# Properties predicted by machine learning for materials that may not exist (not first-principles results)

| Crystal | Space group | Theory | Mean electron mass [m_e] |
|---|---|---|---|
| triclinic C$_{15}$H$_{15}$F$_{3}$N$_{4}$O$_{2}$ | P$\bar{1}$ | ML-r2SCAN+rVV10 | 7.8 |
| monoclinic Os$_{7}$MoFr$_{14}$O$_{16}$F$_{30}$ | C2/m | ML-DFT-r2SCAN | 29 |